Machine-learning estimates for real and hypothetical materials

MnZn₂O₉P₂ (Pnma, orthorhombic); ML-r2SCAN; density of states effective mass of holes: 6.4 m0
PbAgNaF₆ (P4₂nm, tetragonal); ML-r²SCAN + SOC; spin splitting ΔCB: 0.0 meV
Ce₉Sr₃Ge₁₂O₃₂ (P-6, hexagonal); ML-r2SCAN; saturation magnetization: 0.040 T
AlFeK₂O₄ (I-4, tetragonal); ML-r²SCAN+U and HSE06; total infrared absorption intensity: 4615 km/mol
Na₂Y₇Se₂ (Imm2, orthorhombic); ML-r2SCAN; rms band velocity at the Fermi level: 2.05 ×10⁵ m/s
In₄Se₃(010)/GaP(110); ML-r²SCAN+rVV10; interface dipole barrier: -0.47 eV
ZnOs₃Mg₄ (I4/mmm, tetragonal); ML-r2SCAN; imaginary dielectric function ε2 (interband only) at 1.25 eV: 30.8
Ir₂CoTi₃ (P4/nmm, tetragonal); ML-r2SCAN; imaginary dielectric function ε2 (interband only) at 5 eV: 13.5
BaCuSe₂O₆ (C2/c, monoclinic); ML-r²SCAN and HSE06; total infrared absorption intensity: 4909 km/mol
MgP2 (I4122); ML-r2SCAN; widest gap in the phonon density of states: 27 1/cm
Tl₂Rb₃Cl₉ (R-3c, rhombohedral); ML-r²SCAN + SOC; α (VB spin splitting): 0.0000 eV Å
Al₅Ni₂Hf (I4/mmm, tetragonal); ML-r2SCAN; spectral width of the indefinite-permittivity range: 0.000 eV
Hf2Mo2N (Fd-3m); ML-r2SCAN; rms band velocity at the Fermi level: 4.06 ×10⁵ m/s
Ba3Ga4Ge4 (Immm); ML-r2SCAN; density of electronic states at εF: 0.327 per eV per atom
Mg₂Ba₇Si₂Ge₂O₁₇ (I4/mmm, tetragonal); ML-r²SCAN shifted to the HSE06 gap; RI at 589 nm (polarization ⊥ c): 1.87
PrW6Ge8 (I4/mmm); ML-r2SCAN; stiffness matrix element C13: 105 GPa
Ag₇Tb₃P₄ (C2/m, monoclinic); ML-r2SCAN; first (lowest) plasmon energy: 14.1 eV
AlPd₂Au₂ (P6₃/mmc, hexagonal); ML-r2SCAN; volumetric mass density: 13.3 g cm⁻³
NiMo₂Sc₃ (R3m, rhombohedral); ML-r2SCAN; Pugh's ductility index (B/G): 2.46
In₄RhBaCu (Imma, orthorhombic); ML-r2SCAN; widest gap in the phonon density of states: 6 1/cm
GaK₃B₄O₉ (P2₁/m, monoclinic), temp. 300 K; ML-r2SCAN; wave-like tunneling share of κL in percent: 23.9
RuCoSr₂Si₂ (P-4m2, tetragonal); ML-r2SCAN; volume-normalized absorption cross section of a small nanosphere in water (400–700 nm): 22.4 μm²/μm³
Sc2Ni3Al (P63/mmc); ML-r2SCAN; imaginary dielectric function ε2 (interband only) at 5 eV: 6.43
NiCsH₂ (Cmcm, orthorhombic); ML-r2SCAN; mean ε2 over 800–2500 nm (interband only, no Drude term): 1.0